Estimated by a model fitted to DFT

formula; theory; remark; result
N-terminated TaN (11−21) (ε-TaN type) with an Os (0001) overlayer; estimated r²SCAN+rVV10; this method has passed no lab check, and failed one on pairs that react; interface separation energy 3.2 J m-2
Pm-3m PdCu3(100) on I4/mcm Mo2B(001); estimated r²SCAN+rVV10; -; work of separation per unit area 4.47 J m-2
Nb2GaC (10-10)/Bi (01-12) interface; estimated r²SCAN+rVV10; -; work of separation per unit area 1.53 J m-2
Pm-3m ScPd3(111) on Pnma LaRhO3(110); estimated r²SCAN+rVV10; this method failed a lab check: work of separation; work of separation per unit area 2.98 J m-2
P-6m2 WC(10-10) on Fm-3m LuS(100); estimated r²SCAN+rVV10; -; work of separation per unit area 3.18 J m-2
MgPd (110)/MgAu (111) interface; estimated r²SCAN+rVV10; -; work of separation per unit area 2.07 J m-2
RuO2 (100)/TaNi3 (010) interface; estimated r²SCAN+rVV10; -; work of separation per unit area 4.08 J m-2
β-YF3-structured YF3 (111) with a V (110) overlayer; estimated r²SCAN+rVV10; this method failed a lab check: a work of adhesion's change between two substrates; interface separation energy 1.14 J m-2
FeNi (101)/Sr2Ta2O7 (010) interface; estimated r²SCAN+rVV10; this method failed a lab check: work of separation; work of separation per unit area 0.78 J m-2
Pb (100)/Bi (01-15) interface; estimated r²SCAN+rVV10; -; work of separation per unit area 0.66 J m-2
TmTl (110)/Ba3SiO5 (110) interface; estimated r²SCAN+rVV10; this method failed a lab check: work of separation; work of separation per unit area 1.63 J m-2
V2AlC (10-10)/TaBO4 (110) interface; estimated r²SCAN+rVV10; this method failed a lab check: work of separation; work of separation per unit area 1.61 J m-2
RbI (100)/Ca4Bi2O (001) interface; estimated r²SCAN+rVV10; -; work of separation per unit area 0.23 J m-2
PrHg (100)/ZnFe2O4 (100) interface; estimated r²SCAN+rVV10; this method failed a lab check: work of separation; work of separation per unit area 3.89 J m-2
ScB12 (100)/ferroelectric orthorhombic ZrO2 (100) interface; estimated r²SCAN+rVV10; this method failed a lab check: work of separation; work of separation per unit area 2.44 J m-2
AlP (111)A/GaGeTe (0001) interface; estimated r²SCAN+rVV10; -; work of separation per unit area 0.43 J m-2